# Output of a DFT surrogate for known or invented materials

When a dilute Co solute in Al in Fm-3m is calculated with ML-r2SCAN, the ΔH_sol (elemental solute reference) is -0.71 eV.
When amorphous Al2O3 with a crystalline Sr overlayer, with 4.5 O/nm² at the interface is calculated with ML-r2SCAN (remark: a learned potential made the glass; this method failed a lab check), the metal gate effective work function is 3.13 eV.
When Be3 Cu2 Te4 in P-4m2 (temperature: 300) is calculated with ML-r2SCAN+rVV10, the lattice contribution to the thermal conductivity at 300 K (directional average, single isotope per element, r2SCAN + BTE) is 10.1 W/mK.
We ran ML-r2SCAN on a (10-11)-oriented aluminum sulfide surface in R-3c (from the bulk band edges) and found that its ionisation energy is 7.39 eV.
We ran ML-r2SCAN+rVV10 on Fe(110) on SrHfO3(001) (orthorhombic perovskite structure) (remark: this method failed a lab check) and found that its interfacial cleavage energy is 1.78 J/m^2.
When ZrNCl monolayer in contact with NiSi2(111) is calculated with ML-r2SCAN+rVV10, the unrelaxed work of separation W_sep is 0.27 J/m^2.
We ran ML-r2SCAN on Cr1 Sb1 Ti2 in Cmmm and found that its Drude plasma frequency calculated with r2SCAN is 2.71 eV.
When FeNbTi glass (atomic ratio Fe:Nb:Ti = 49:32:19) is calculated with ML-r2SCAN (remark: a learned potential made the glass), the density ρ is 7.43 g/cm^3.
We ran ML-r2SCAN with HSE06 band edges on TiSb on 3C-SiC(110) (remark: this method failed a lab check) and found that its electron injection barrier is 0.32 eV.
We ran ML-r2SCAN+rVV10 with HSE06 band edges on rhombohedral MoS2(0001)/ZnSnSb2(001) and found that its VBM of MoS2 relative to ZnSnSb2 is -0.83 eV.
We ran ML-HSE06 with spin–orbit coupling on an InAs/Hg0.125Mg0.875S0.6875Te0.3125 heterostructure (substrate: InP(110)) (remark: this method failed a lab check) and found that its VBM of InAs relative to Hg0.125Mg0.875S0.6875Te0.3125 is 1.14 eV.
We ran ML-r2SCAN+rVV10 on MoSe2 monolayer in contact with NiSi2(111) and found that its unrelaxed work of separation W_sep is 0.39 J/m^2.
When YGa6 on ZnO(000-1) is calculated with ML-r2SCAN, the interface energy per unit area is -1.23 J/m^2.
When the Mn2Au(001)/PbSe(100) interface is calculated with ML-r2SCAN+rVV10 (remark: this method failed a lab check), the work of separation (WoS) is 1.50 J/m^2.
We ran ML-r2SCAN+rVV10 on K(110) on a X1 oxyorthosilicate-structured La2SiO5(100) substrate (remark: this method failed a lab check) and found that its interfacial cleavage energy is 0.53 J/m^2.
When Br6 Hf1 Mn1 in P-31c is calculated with ML-r2SCAN+U+rVV10, the hole effective mass mh* is 7.2 m₀.
When S4 Sn3 in P6_3/m is calculated with ML-r2SCAN+rVV10, the elastic shear modulus is 15.5 GPa.
We ran ML-r2SCAN+rVV10 with HSE06 band edges on a film of WC(11-20) on InGaAs2(100) [zincblende (110)] (remark: this method failed a lab check) and found that its electron injection barrier is -0.07 eV.
We ran ML-r2SCAN+rVV10 on the (100) surface of Mn13Ge2 in C2/m and found that its WF is 4.03 eV.
We ran ML-r2SCAN on Cr2 Li3 Na1 O8 in P6_3 and found that its elastic shear modulus is 21.6 GPa.
When Ga1 O2 Rb1 in Imm2 is calculated with ML-r2SCAN, the static dielectric constant is 8.6.
We ran ML-r2SCAN on Ni alloyed with V (T = 400 K) and found that its ΔG_seg at grain boundaries is -0.20 eV.
We ran ML-HSE06 on ordered NaSe0.125S0.875 in I4/m and found that its elastic shear modulus is 16.8 GPa.
When a dilute Ge solute in Ca in Im-3m is calculated with ML-r2SCAN, the ΔH_sol (elemental solute reference) is -0.88 eV.